Estimates for ideal, clean interfaces

tetragonal CoGa3 (111)/trigonal Ag2BaS2 (0001) interface; ML-r2SCAN+rVV10 (remark: this method failed a lab check: work of separation); work of separation: 1.32 J/m²
bcc Na (100)/CsCl-type YbPd (111) interface; ML-r2SCAN+rVV10; work of separation: 1.17 J/m²
cubic BaO (100)/tetragonal AgGaS2 (110) interface; ML-r2SCAN+rVV10; work of separation: 0.72 J/m²
cubic TbHg (111)/hexagonal SrPd5 (11-21) interface; ML-r2SCAN+rVV10; work of separation: 3.31 J/m²
P42/mnm ZnF2(100) on I41/a CaZnF4(101); ML-r2SCAN+rVV10; work of separation: 0.72 J/m²
Fm-3m TiN(100) on Pm-3m ErMg(110); ML-r2SCAN+rVV10; work of separation: 2.06 J/m²
C2/m HgCdO2(100) on Cmcm KCuO2(110); ML-r2SCAN+rVV10; work of separation: 0.47 J/m²
L12 HfIr3 (111)/cubic TmAu (111) interface; ML-r2SCAN+rVV10; work of separation: 3.47 J/m²
Fm-3m Pd(110) on P6/mmm TiB2(0001); ML-r2SCAN+rVV10; work of separation: 5.8 J/m²
monoclinic Pd7Se2 (10-1)/cubic BaO (100) interface; ML-r2SCAN+rVV10 (remark: this method failed a lab check: work of separation); work of separation: 1.15 J/m²
orthorhombic Ni3B (010)/hexagonal YCu5 (0001) interface; ML-r2SCAN+rVV10; work of separation: 4.47 J/m²
Cmcm SrSn(001) on I4/mcm Co2B(101); ML-r2SCAN+rVV10; work of separation: 2.11 J/m²
cubic ScPt3 (100)/D022 NbGa3 (001) interface; ML-r2SCAN+rVV10; work of separation: 5.05 J/m²
C40 TaGe2 (0001)/bcc Cs (110) interface; ML-r2SCAN+rVV10; work of separation: 0.98 J/m²
FeB-type ZrGe (001)/hexagonal Nd (0001) interface; ML-r2SCAN+rVV10; work of separation: 2.27 J/m²
Re (0001) on KBr (110); ML-r2SCAN+rVV10 (remark: this method failed a lab check: a work of adhesion's change between two substrates); work of separation: 0.48 J/m²
monoclinic LuNbO4 (010)/rock-salt LiI (111) interface; ML-r2SCAN+rVV10; work of separation: 0.46 J/m²
cubic ZrC (100)/tetragonal TeO2 (101) interface; ML-r2SCAN+rVV10 (remark: this method failed a lab check: work of separation); work of separation: 1.45 J/m²
hexagonal Ru2B3 (10-10)/fcc Cu (110) interface; ML-r2SCAN+rVV10; work of separation: 3.5 J/m²
cubic MgAg (100)/rhombohedral PdCoO2 (01-12) interface; ML-r2SCAN+rVV10; work of separation: 2.39 J/m²
Pnma MoO3(100) on P-3m1 BaMg2P2(0001); ML-r2SCAN+rVV10; work of separation: 1.05 J/m²
cubic SrPd2 (111)/cubic Na2Se (111) interface; ML-r2SCAN+rVV10 (remark: this method failed a lab check: work of separation); work of separation: 0.79 J/m²
orthorhombic ZrPtGe (100)/tetragonal BaO2 (001) interface; ML-r2SCAN+rVV10 (remark: this method failed a lab check: work of separation); work of separation: 6.9 J/m²
fluorite-type NiSi2 (111)/hexagonal Sc5Ge3 (0001) interface; ML-r2SCAN+rVV10; work of separation: 2.53 J/m²
CrB-type NiB (010)/hexagonal WC (10-11) interface; ML-r2SCAN+rVV10; work of separation: 3.78 J/m²
P63/mmc Ti(0001) on Pm-3m SrHg(110); ML-r2SCAN+rVV10; work of separation: 2.17 J/m²
tetragonal Hf2Ge (112)/cubic HfO2 (111) interface; ML-r2SCAN+rVV10 (remark: this method failed a lab check: work of separation); work of separation: 1.65 J/m²
Fm-3m LiBr(100) on Cmcm NaAlF4(010); ML-r2SCAN+rVV10; work of separation: 0.26 J/m²
Fm-3m SrTe(100) on Pmc21 AlGaN2(100) [wurtzite (11-20)]; ML-r2SCAN+rVV10; work of separation: 0.58 J/m²
cubic SrF2 (110)/cubic CoCr2O4 (110) interface; ML-r2SCAN+rVV10; work of separation: 1.02 J/m²
rhombohedral MgPdF6 (01-12)/Ruddlesden-Popper Ca3Ti2O7 (110) interface; ML-r2SCAN+rVV10; work of separation: 1.21 J/m²
hexagonal InN (11-20)/tetragonal ZnGeAs2 (101) interface; ML-r2SCAN+rVV10; work of separation: 1.28 J/m²